Estimated by a model fitted to DFT

estimated DFT-r2SCAN run on monoclinic hafnium dioxide, interstitial Cu (Cu_i) diffusion, neutral charge state finished: migration barrier = 1.99 eV
surrogate DFT-HSE06 run on 4H-carborundum, P-vacancy pair (P_Si–Va_Si) (remark: shallow levels aren't counted) finished: (+1/0) defect level above the top of the valence band = 0.66 eV
surrogate DFT-HSE06 run on θ-aluminium oxide, As-Be pair (As_Al–Be_i) finished: E_b (As_Al′′ + Be_i^{×} ⇌ (As_Al-Be_i)′′, energy released on pairing) = 1.56 eV
ML-DFT-HSE06 run on w-aluminium nitride, Ti-Ni pair (Ti_Al–Ni_i) finished: E_b (E_F at midgap, energy released on pairing) = 0.41 eV